A fitted model's guesses for known or invented materials.

Calculations on K3CaThHF10 (P21212) with ML-DFT (r2SCAN) yield an elastic modulus c13 of 27 GPa.

With ML-DFT (r2SCAN), we obtain for Hf4MnAl4Co7Pd6 (P4mm) an elastic modulus c13 of 137 GPa.

Calculations on Mg6NiSn3Ru3 (Pca21) with ML-DFT (r2SCAN) yield an elastic modulus c13 of 56 GPa.

With ML-r2SCAN+rVV10 and r2SCAN, we obtain for RaIn4Se7 (Pc) an elastic modulus c13 of 19 GPa.